Output of a DFT surrogate for materials that may not exist:

Q: What does ML-DFT-r2SCAN give for monoclinic Sr$_{21}$Eu$_{2}$O$_{24}$ [P2/m]?
A: The energy offset of the next same-spin conduction band is 0.12 eV.

Task: estimate the ML-r2SCAN+rVV10 result for monoclinic C$_{3}$H$_{4}$Cl$_{2}$CuN$_{2}$I [P2$_{1}$/c].
Answer: energy offset of the next same-spin conduction band 0.00 eV

Q: What does ML-r2SCAN+rVV10 give for tetragonal Mg$_{4}$MnS$_{5}$ [I$\bar{4}$]?
A: The energy offset of the next same-spin conduction band is 0.08 eV.

Task: estimate the ML-DFT-r2SCAN result for monoclinic Gd$_{2}$MoO$_{6}$ [P2/c].
Answer: energy offset of the next same-spin conduction band 0.01 eV

Task: estimate the ML-r2SCAN+U result for LaCrSiO5 [Pbam].
Answer: energy offset of the next same-spin conduction band 0.02 eV

Q: What does ML-r2SCAN+U give for V3O4F2 [Pmn21]?
A: The energy offset of the next same-spin conduction band is 0.02 eV.

Q: What does ML-DFT-r2SCAN give for CuSe2TeO8 [P21/m]?
A: The energy offset of the next same-spin conduction band is 0.03 eV.

Task: estimate the ML-DFT-r2SCAN result for tetragonal Cs$_{6}$SrLi$_{3}$Cr$_{3}$H$_{20}$ [P$\bar{4}$].
Answer: energy offset of the next same-spin conduction band 0.07 eV

Task: estimate the ML-r2SCAN+U result for orthorhombic Mn$_{2}$FeGeO$_{6}$ [Pna2$_{1}$].
Answer: energy offset of the next same-spin conduction band 0.02 eV

Q: What does ML-DFT-r2SCAN give for monoclinic K$_{2}$Cu$_{2}$ZrS$_{4}$ [C2/m]?
A: The energy offset of the next same-spin conduction band is 0.84 eV.

Q: What does ML-DFT-r2SCAN give for monoclinic Sn$_{3}$CaLa$_{2}$Cu$_{6}$O$_{13}$ [Cm]?
A: The energy offset of the next same-spin conduction band is 0.70 eV.

Task: estimate the ML-DFT-r2SCAN result for monoclinic Li$_{3}$CeU$_{2}$Sb$_{6}$ [C2/m].
Answer: energy offset of the next same-spin conduction band 0.00 eV

Task: estimate the ML-r2SCAN+rVV10 result for cubic Rb$_{2}$CuUS$_{6}$ [Fm$\bar{3}$m].
Answer: energy offset of the next same-spin conduction band 0.01 eV

Task: estimate the ML-r2SCAN+U result for monoclinic V$_{3}$O$_{4}$Cl$_{2}$ [P2$_{1}$].
Answer: energy offset of the next same-spin conduction band 0.01 eV

Q: What does ML-r2SCAN+U give for triclinic Bi$_{4}$CoO$_{8}$ [P$\bar{1}$]?
A: The energy offset of the next same-spin conduction band is 0.25 eV.

Q: What does ML-r2SCAN+U give for trigonal YMgCrBiO$_{8}$ [P$\bar{3}$1c]?
A: The energy offset of the next same-spin conduction band is 0.02 eV.

Q: What does ML-r2SCAN+rVV10 give for monoclinic LiIrCl$_{6}$ [C2]?
A: The energy offset of the next same-spin conduction band is 0.05 eV.

Q: What does ML-DFT-r2SCAN give for monoclinic K$_{3}$Cu$_{2}$NpO$_{6}$ [C2/m]?
A: The energy offset of the next same-spin conduction band is 0.07 eV.

Task: estimate the ML-r2SCAN+U result for Ca3Y2BiCu3FeO12 [Amm2].
Answer: energy offset of the next same-spin conduction band 0.09 eV

Q: What does ML-r2SCAN+U give for RbMoF6 [Immm]?
A: The energy offset of the next same-spin conduction band is 0.02 eV.

Q: What does ML-r2SCAN+U give for tetragonal MgCoTiO$_{4}$ [P4$_{1}$]?
A: The energy offset of the next same-spin conduction band is 0.01 eV.

Q: What does ML-r2SCAN+U give for orthorhombic Nb$_{6}$Co$_{4}$SnO$_{21}$ [Amm2]?
A: The energy offset of the next same-spin conduction band is 0.10 eV.

Q: What does ML-DFT-r2SCAN give for trigonal K$_{3}$GdAs$_{2}$ [P$\bar{3}$m1]?
A: The energy offset of the next same-spin conduction band is 0.24 eV.

Task: estimate the ML-r2SCAN+U+rVV10 result for orthorhombic NH$_{4}$V(HPaO$_{3}$)$_{2}$ [Cmc2$_{1}$].
Answer: energy offset of the next same-spin conduction band 0.02 eV

Q: What does ML-DFT-r2SCAN give for monoclinic Sr$_{2}$EuRuO$_{6}$ [P2$_{1}$/c]?
A: The energy offset of the next same-spin conduction band is 0.01 eV.

Q: What does ML-r2SCAN+U give for orthorhombic Mg$_{2}$ScFe$_{2}$Mo$_{2}$O$_{12}$ [Imm2]?
A: The energy offset of the next same-spin conduction band is 0.06 eV.

Task: estimate the ML-DFT-r2SCAN result for orthorhombic ZrAl$_{2}$Zn$_{3}$Co$_{4}$SnO$_{17}$ [I222].
Answer: energy offset of the next same-spin conduction band 0.02 eV

Task: estimate the ML-r2SCAN+U result for tetragonal Sr$_{2}$CoNpO$_{6}$ [I4/mmm].
Answer: energy offset of the next same-spin conduction band 0.03 eV

Q: What does ML-r2SCAN+U give for monoclinic V$_{3}$Th$_{4}$F$_{2}$ [P2$_{1}$]?
A: The energy offset of the next same-spin conduction band is 0.07 eV.

Q: What does ML-DFT-r2SCAN give for BiCuO3 [R-3c]?
A: The energy offset of the next same-spin conduction band is 0.02 eV.

Q: What does ML-r2SCAN+U give for triclinic LiMnV(AsO$_{4}$)$_{2}$F$_{2}$ [P1]?
A: The energy offset of the next same-spin conduction band is 0.16 eV.